Neural-network predictions (not calculations):

We ran ML-r2SCAN+U and HSE06 on As<sub>4</sub>Ti<sub>2</sub>O<sub>13</sub> (space group P1) and found that its total infrared intensity is 23920 km/mol.

We ran ML-r²SCAN on Sn<sub>4</sub>Ho<sub>4</sub>Li<sub>5</sub>O<sub>16</sub>F (space group I-4) and found that its total infrared intensity is 18886 km/mol.

When PbBaF<sub>4</sub> (space group P4/mmm) is calculated with ML-r²SCAN, the total infrared intensity is 1770 km/mol.

When BaSnAs<sub>2</sub>O<sub>8</sub> (space group C2/m) is calculated with ML-r²SCAN, the total infrared intensity is 6897 km/mol.

We ran ML-r2SCAN+U+rVV10 and HSE06 on SnF<sub>4</sub> (space group P2<sub>1</sub>/c) and found that its total infrared intensity is 1210 km/mol.

When Rb5TiO4(OH) (space group C2/m) is calculated with ML-r²SCAN, the total infrared intensity is 4524 km/mol.

When Ca<sub>3</sub>AsN (space group Pnma) is calculated with ML-r²SCAN, the total infrared intensity is 4637 km/mol.

When MnYSO<sub>3</sub>Cl<sub>2</sub> (space group P-1) is calculated with ML-r²SCAN, the total infrared intensity is 4047 km/mol.